Estimates for ideal, clean interfaces

{"compound": "orthorhombic SrSn(010)/cubic LaZn(100) stack", "method": "ML-r2SCAN+rVV10", "work of separation [J/m²]": 1.1}
{"compound": "CuAu(101) on a VB(101) substrate", "method": "ML-r2SCAN+rVV10", "remark": "this method has passed no lab check, and failed one on pairs that react", "work of separation [J/m²]": 3.13}
{"compound": "C40 NbGe2(0001)/zinc-blende AlSb(111)A stack", "method": "ML-r2SCAN+rVV10", "remark": "this method failed a lab check: work of separation", "work of separation [J/m²]": 1.51}
{"compound": "tetragonal Ta2Ni(211)/fluorite-type NiSi2(111) stack", "method": "ML-r2SCAN+rVV10", "work of separation [J/m²]": 4.14}
{"compound": "c-BN(111)A/zinc-blende ZnTe(111)B stack", "method": "ML-r2SCAN+rVV10", "work of separation [J/m²]": 1.18}
{"compound": "orthorhombic Rh2O3(010)/cubic Dy2O3(110) stack", "method": "ML-r2SCAN+rVV10", "work of separation [J/m²]": 1.92}
{"compound": "rhombohedral AgInO2(01-12)/tetragonal FeF2(110) stack", "method": "ML-r2SCAN+rVV10", "work of separation [J/m²]": 1.42}
{"compound": "orthorhombic Ta5B6(010)/orthorhombic BaZnOS(010) stack", "method": "ML-r2SCAN+rVV10", "remark": "this method failed a lab check: work of separation", "work of separation [J/m²]": 0.92}
{"compound": "cubic YN(100)/cubic NaBr(110) stack", "method": "ML-r2SCAN+rVV10", "work of separation [J/m²]": 0.37}
{"compound": "rhombohedral LiPb(10-11)/cubic LaNi2(110) stack", "method": "ML-r2SCAN+rVV10", "work of separation [J/m²]": 1.82}
{"compound": "tetragonal Sr2TiO4(110)/monoclinic AlWO4(20-1) stack", "method": "ML-r2SCAN+rVV10", "work of separation [J/m²]": 1.55}
{"compound": "C15 ScNi2(100)/cubic HfN(100) stack", "method": "ML-r2SCAN+rVV10", "work of separation [J/m²]": 2.73}
{"compound": "tetragonal TiSb2(110)/cubic ScPt(110) stack", "method": "ML-r2SCAN+rVV10", "work of separation [J/m²]": 1.93}
{"compound": "tetragonal MoO2(100)/rhombohedral Bi2Se3(0001) stack", "method": "ML-r2SCAN+rVV10", "remark": "this method failed a lab check: work of separation", "work of separation [J/m²]": 0.2}
{"compound": "fcc Ag(110)/tetragonal Mo5Ge3(110) stack", "method": "ML-r2SCAN+rVV10", "work of separation [J/m²]": 2.42}
{"compound": "Ni(001) on PdSi(111) (MnP structure)", "method": "ML-r2SCAN+rVV10", "remark": "this method has passed no lab check, and failed one on pairs that react", "work of separation [J/m²]": 4.17}
{"compound": "cubic Yb(111)/L10 NbIr(110) stack", "method": "ML-r2SCAN+rVV10", "work of separation [J/m²]": 2.74}
{"compound": "orthorhombic Hf3AlN(010)/cubic Cu3TaSe4(110) stack", "method": "ML-r2SCAN+rVV10", "remark": "this method failed a lab check: work of separation", "work of separation [J/m²]": 2.59}
{"compound": "pyrite-type PdSb2(110)/cubic V3Si(110) stack", "method": "ML-r2SCAN+rVV10", "work of separation [J/m²]": 3.9}
{"compound": "Ta(110) on a V-terminated V2AlC(0001) substrate", "method": "ML-r2SCAN+rVV10", "remark": "this method has passed no lab check, and failed one on pairs that react", "work of separation [J/m²]": 5.21}
{"compound": "rhombohedral RbLaS2(10-11)/tetragonal MgSiAs2(110) stack", "method": "ML-r2SCAN+rVV10", "work of separation [J/m²]": 0.68}
{"compound": "MAX-phase Ti2AlN(0001)/cubic LaRh2(111) stack", "method": "ML-r2SCAN+rVV10", "work of separation [J/m²]": 3.15}
{"compound": "α-Mg3Sb2(01-11)/orthorhombic Cs2Se3(110) stack", "method": "ML-r2SCAN+rVV10", "work of separation [J/m²]": 0.65}
{"compound": "cubic YB12(111)/orthorhombic Cu3Sn(100) stack", "method": "ML-r2SCAN+rVV10", "work of separation [J/m²]": 3.48}